Lu2O3 [Ia-3], Ni_{Lu} center by ML-r²SCAN with HSE06 band edges (remark: further charges may be stable) → (0/1-) charge transition level above the VBM 1.77 eV
MgHgSn2As4 [I-4], Li on Mg's site by ML-r²SCAN+rVV10 with HSE06 band edges (remark: further charges may be stable) → (0/1-) charge transition level above the VBM 0.00 eV
ZnS [P6_3mc], Li_{Zn} center by ML-DD-RSH-CAM (remark: further charges may be stable) → (0/1-) charge transition level above the VBM 0.57 eV
CsMg2Zn2P3 [Pmmm], Li on Mg's site by ML-r²SCAN with HSE06 band edges (remark: further charges may be stable) → (0/1-) charge transition level above the VBM 0.14 eV
Li3BS3 [Pnma], Si_{B} center by ML-DD-RSH-CAM (remark: further charges may be stable) → (0/1-) charge transition level above the VBM 3.65 eV
Sn(IO3)4 [P-1], Al_{Sn} center by ML-r²SCAN+rVV10 with HSE06 band edges (remark: further charges may be stable) → (0/1-) charge transition level above the VBM 0.87 eV
AlGa3Ag4Te6Se2 [C2], Mg_{Al} center by ML-r²SCAN+rVV10 with HSE06 band edges (remark: further charges may be stable) → (0/1-) charge transition level above the VBM 0.03 eV
GeSe2 [P2_1/c], Ge_{Se} center by ML-HSE06 hybrid DFT (remark: further charges may be stable) → (0/1-) charge transition level above the VBM 1.77 eV
ZnGa2GeAs4 [I-4], Ge_{i} center by ML-r²SCAN+rVV10 with HSE06 band edges (remark: further charges may be stable) → (0/1-) charge transition level above the VBM 1.18 eV
ordered Cd0.5Mg0.5Te [R3m], C_{Te} center by ML-r²SCAN+rVV10 with HSE06 band edges (remark: further charges may be stable) → (0/1-) charge transition level above the VBM 0.55 eV
Sr2CaWO6 [P21/c], Li on Sr's site by ML-DD-RSH-CAM (remark: further charges may be stable) → (0/1-) charge transition level above the VBM 2.33 eV
Y3ONS2 [C2/m], Mn on Y's site by ML-DD-RSH-CAM (remark: further charges may be stable) → (0/1-) charge transition level above the VBM 1.52 eV
Si [Fd-3m], V_{Si} center by ML-HSE06 hybrid DFT (remark: further charges may be stable) → (0/1-) charge transition level above the VBM 0.70 eV
NaTaTe2 [P6_3/mmc], N_{Te} center by ML-HSE06 hybrid DFT (remark: further charges may be stable) → (0/1-) charge transition level above the VBM 0.29 eV
Mg3ZnGe4P8 [I-42d], Al_{Ge} center by ML-r²SCAN with HSE06 band edges (remark: further charges may be stable) → (0/1-) charge transition level above the VBM 0.08 eV
BaZnSnSe4 [Pnnm], Zn_{Se} center by ML-HSE06 hybrid DFT (remark: further charges may be stable) → (0/1-) charge transition level above the VBM 1.98 eV
BaAg2MgV2O8 [P-3], K on Ba's site by ML-r²SCAN with HSE06 band edges (remark: further charges may be stable) → (0/1-) charge transition level above the VBM 0.94 eV
Y3BiO3 [C2/m], N_{O} center by ML-HSE06 hybrid DFT (remark: further charges may be stable) → (0/1-) charge transition level above the VBM 0.00 eV
Ga2S3 [Cc], V_{S} center by ML-r²SCAN with HSE06 band edges (remark: further charges may be stable) → (0/1-) charge transition level above the VBM 2.41 eV
BaSe2 [C2/c], P_{Se} center by ML-r²SCAN+rVV10 with HSE06 band edges (remark: further charges may be stable) → (0/1-) charge transition level above the VBM 1.22 eV
CdBeTe2 [R3m], Te on Be's site by ML-r²SCAN+rVV10 with HSE06 band edges (remark: further charges may be stable) → (0/1-) charge transition level above the VBM 1.19 eV
Zn4SeO3 [P-43m], Zn vacancy by ML-HSE06 hybrid DFT (remark: further charges may be stable) → (0/1-) charge transition level above the VBM 0.80 eV
ordered GaAs0.75P0.25 [P-43m], Si_{As} center by ML-HSE06 hybrid DFT (remark: further charges may be stable) → (0/1-) charge transition level above the VBM 0.06 eV
Ta4Mn9Sn3Te3O34 [P321], Cl_{O} center by ML-HSE06 hybrid DFT (remark: further charges may be stable) → (0/1-) charge transition level above the VBM 2.10 eV